Surrogate-model predictions for possibly hypothetical materials

| Crystal | Symmetry | Method | Hole mass parallel to the c-axis [m_0] |
|---|---|---|---|
| GeTa(PO4)3 | R3c | ML-DFT-r2SCAN | 4.7 |
| K2HI | P4/nmm | ML-DFT-r2SCAN | 5.9 |
| SnAgY3RaSe7 | Cmcm | ML-DFT-r2SCAN | 0.83 |
| LiAgS | Pmn21 | ML-DFT-r2SCAN | 0.81 |
| TlScP2O8 | P-3m1 | ML-DFT-r2SCAN | 5.2 |
| Rb3IF8 | I4/mmm | ML-DFT-r2SCAN | 15.9 |
| LiAcC2O6 | P-1 | ML-DFT-r2SCAN | 4.1 |
| Sn2Ni3Cs6GeS12 | Fddd | ML-r2SCAN+rVV10 | 18.0 |
| InAsO4 | I-4 | ML-r2SCAN+rVV10 | 7.9 |
| AgNd3SiSe7 | P63 | ML-DFT-r2SCAN | 2.28 |
| CaMgH4 | Cmc21 | ML-DFT-r2SCAN | 0.75 |
| MnBi2Cs2Te5 | Pnma | ML-r2SCAN+rVV10 | 3.4 |
| SrSO4 | Ima2 | ML-DFT-r2SCAN | 7.3 |
| In3Y3CsSbO12 | Cm | ML-DFT-r2SCAN | 7.0 |
| ZnClBr | Ima2 | ML-r2SCAN+rVV10 | 3.4 |
| Yb2O2CN2 | P-3m1 | ML-DFT-r2SCAN | 4.1 |
| WSnCsO5F | C2 | ML-DFT-r2SCAN | 5.7 |
| Y4Sr3O9 | R32 | ML-DFT-r2SCAN | 2.23 |
| AlMg2Gd5Si3O17 | Cmce | ML-DFT-r2SCAN | 5.2 |
| Ca3Hf2Zn7O14 | I41/amd | ML-DFT-r2SCAN | 5.1 |
| GeYAgO2Se | Cmcm | ML-r2SCAN+rVV10 | 1.01 |
| Bi2CrMn2Mg3O12 | P-6c2 | ML-r2SCAN+U | 4.0 |
| BaAlNbO5 | C2/c | ML-DFT-r2SCAN | 1.06 |
| PbNb7Cs4SeCl23 | P21/m | ML-r2SCAN+rVV10 | 6.0 |